Estimates for ideal, clean interfaces

ML-estimated r2SCAN+rVV10 run on I4/mcm CoSn2(110) on Fm-3m NaCl(100) (remark: this method failed a lab check: work of separation) finished: work per unit area to separate the interface into two free surfaces = 0.24 J/m²
ML-estimated r2SCAN+rVV10 run on interface between Al(111) and ScN(001) (remark: this method failed its lab check) finished: reversible work per unit area to separate the interface into two free surfaces = 1.17 J/m²
ML-estimated r2SCAN+rVV10 run on AuSn4(001) (Ccce)/Rh(110) (Fm-3m) interface finished: work per unit area to separate the interface into two free surfaces = 3.45 J/m²
ML-estimated r2SCAN+rVV10 run on Mo2C(101) (Pbcn)/MgI2(0001) (P-3m1) interface (remark: this method failed a lab check: work of separation) finished: work per unit area to separate the interface into two free surfaces = 0.56 J/m²
ML-estimated r2SCAN+rVV10 run on F-43m SiC(110) on R-3m Sb2Te3(0001) finished: work per unit area to separate the interface into two free surfaces = 0.8 J/m²
ML-estimated r2SCAN+rVV10 run on LaPd3(110) (Pm-3m)/WN(10-12) (P-6m2) interface finished: work per unit area to separate the interface into two free surfaces = 3.79 J/m²
ML-estimated r2SCAN+rVV10 run on interface between Re(0001) and Si-terminated V3Si(111) (remark: this method has passed no lab check, and failed one on pairs that react) finished: reversible work per unit area to separate the interface into two free surfaces = 4.91 J/m²
ML-estimated r2SCAN+rVV10 run on PbTiO3(100) (Pm-3m)/La3TaO7(100) (Cmcm) interface finished: work per unit area to separate the interface into two free surfaces = 1.83 J/m²
ML-estimated r2SCAN+rVV10 run on ZrSi(010) (Cmcm)/SmRh(110) (Pm-3m) interface finished: work per unit area to separate the interface into two free surfaces = 2.87 J/m²
ML-estimated r2SCAN+rVV10 run on Fm-3m ThGe(100) on R-3m RbSmO2(0001) (remark: this method failed a lab check: work of separation) finished: work per unit area to separate the interface into two free surfaces = 0.3 J/m²
ML-estimated r2SCAN+rVV10 run on Cu6Sn5(110) (C2/c)/TiAl(001) (P4/mmm) interface finished: work per unit area to separate the interface into two free surfaces = 3.89 J/m²
ML-estimated r2SCAN+rVV10 run on Fe(110) (Im-3m)/Ta2N(10-10) (P-31m) interface finished: work per unit area to separate the interface into two free surfaces = 3.99 J/m²
ML-estimated r2SCAN+rVV10 run on CoPt(101) (P4/mmm)/SrSb2O6(11-20) (P-31m) interface (remark: this method failed a lab check: work of separation) finished: work per unit area to separate the interface into two free surfaces = 1.68 J/m²
ML-estimated r2SCAN+rVV10 run on R-3m Sr2NBr(10-11) on R-3m SnSb2Te4(0001) finished: work per unit area to separate the interface into two free surfaces = 0.41 J/m²
ML-estimated r2SCAN+rVV10 run on HoRh(110) (Pm-3m)/InGaO3(0001) (P63/mmc) interface (remark: this method failed a lab check: work of separation) finished: work per unit area to separate the interface into two free surfaces = 3.1 J/m²
ML-estimated r2SCAN+rVV10 run on PrHg(111) (Pm-3m)/Na(110) (Im-3m) interface finished: work per unit area to separate the interface into two free surfaces = 0.88 J/m²